- Nb8Co10As5Ir5 (I-4, No. 82), neutral As vacancy (V_As), As-rich: ML-r2SCAN energy of formation 4.17 eV
- amorphous Zn50.6O46.9N2.5: ML-r2SCAN with HSE06's shift (remark: a learned potential made the glass; this method failed a lab check) estimated E_Tauc 2.05 eV
- SrN2Sb2O9 (I4/mmm, No. 139): ML-r2SCAN, without spin-orbit coupling, over all directions conduction-band effective mass 2.12 m_e
- ScIrAu2 (P4/mmm, No. 123), Au hopping between interstitial positions, path: the easiest: ML-r2SCAN on a learned potential's paths E_mig 0.36 eV
- Fe(110) on SiC(10−10) (4H structure): ML-r2SCAN+rVV10 with HSE06 band edges Φ_Bn 1.52 eV
- TiPd2Ni (P4/mmm), (111) surface: ML-r2SCAN COOH adsorption energy (r2SCAN) -1.75 eV
- ScY3Ni2 (Fmm2, No. 42): ML-r2SCAN G-modulus 19.1 GPa
- La3Au2Cr3 (P-62m, No. 189): ML-r2SCAN formation energy from the elements -0.27 eV per atom
- amorphous aluminum-germanium (23 at.% Al and 77 at.% Ge): ML-r2SCAN+D3 (remark: a learned potential made the glass) energy of formation per atom -0.44 eV per atom
- Cs5BiMo4O16 (C2/c), Cl on O's site, in the growth that favours it most: ML-r2SCAN with HSE06 band edges (remark: further charges may be stable) ΔH_f (E_F = E_VBM + E_g/2) 0.98 eV
- Rh(111)–single-layer PdSe2 interface: ML-r2SCAN+rVV10 W_ad (unrelaxed) 2.66 J m⁻²
- KTlAgBr5(100) (C2/c, No. 15), from the bulk band edges: ML-HSE06 valence band maximum below the vacuum level 6.79 eV
- Sr4AlGaAu2(11-20) (R3m, No. 160): ML-r2SCAN work function φ 2.69 eV
- β-AlIn0.25Ga0.75O3/β-Al1.25In0.25Ga0.5O3 on β-Al0.75Ga1.25O3(−201): an ML model of a dielectric-dependent hybrid+SOC (remark: this method failed a lab check) E_v(β-AlIn0.25Ga0.75O3) - E_v(β-Al1.25In0.25Ga0.5O3) 0.08 eV
- BL ZnSeO3(H2O): ML-r2SCAN+rVV10 (remark: this method failed a lab check) separation energy per unit area 0.267 J m⁻²
- film of MgAu(110) on monoclinic ZrO2(110): ML-r2SCAN+rVV10 (remark: this method failed a lab check) work of separation per unit area 1.27 J m⁻²
- Ca8Al10O5(GaO3)12 (P-1, No. 2), N replacing O (N_O), in the growth that favours it most: ML-r2SCAN with HSE06 band edges (remark: further charges may be stable) ΔH_f (E_F = E_VBM + E_g/2) 2.64 eV
- amorphous Si14.5Sc12.2Al10.4O62.9: ML-HSE06 (remark: a learned potential made the glass) estimated electronic gap counting tail states 5.54 eV
- Ca4BiP2IrO15 (P2, No. 3), at 300 K: ML-r2SCAN+U isotopically pure lattice thermal conductivity 1.14 W/(m K)
- MnNi4Ag3(01-18) (R-3m, No. 166): ML-r2SCAN CO adsorption energy (r2SCAN) -2.02 eV
- RbBaSrP2 (I2_12_12_1, No. 24): ML-r2SCAN+rVV10 m_h 1.42 m_e
- Ba3SrSn14O32(12-3) (Pc, No. 7), from the bulk band edges: ML-r2SCAN valence band maximum below the vacuum level 6.94 eV
- SiGe(110)/rhombohedral InSe(0001), coincidence cell 2: ML-r2SCAN+rVV10 with HSE06 band edges E_v(SiGe) - E_v(InSe) 0.61 eV
- BaHfGeO5 (C2/c, No. 15), K replacing Ba (K_Ba): an ML model of the study of a defect (r2SCAN, against HSE06's band edges, with one trapped carrier's self-interaction removed) (remark: further charges may be stable) defect formation energy E_f (E_F at midgap, most favorable chemical potentials) -0.04 eV
- magnesium silicon arsenide (MgSiAs2) (I-42d, No. 122), Al replacing Si (Al_Si): ML-r2SCAN with HSE06 band edges (remark: further charges may be stable) (0/-1) level relative to the valence band maximum 0.06 eV
- FeCuSeSO6 (C2/m, No. 12): ML-r2SCAN+U estimated VBM–CBM gap 1.57 eV
- LuIn3O6 (R-3): ML-r2SCAN static dielectric constant κ 11.5
- Ga(010) on HfO2(111) (baddeleyite structure): ML-r2SCAN+rVV10 with HSE06 band edges Φ_Bn 1.72 eV
- HfZrIn12SnPd (C2/m, No. 12): ML-r2SCAN plasma energy ħω_p 4.37 eV
- CaY2S4 (Pnma, No. 62), temperature: 300: ML-r2SCAN isotropic average of the lattice thermal conductivity tensor at room temperature without isotopic disorder (phonon Boltzmann equation, r2SCAN meta-GGA) 2.72 W/(m K)
- SrGa7BiSe20S3 (P-1): ML-r2SCAN bulk modulus B_0 20.1 GPa
- Mn3Se2O (Cc, No. 9): ML-r2SCAN+rVV10 estimated VBM–CBM gap 1.40 eV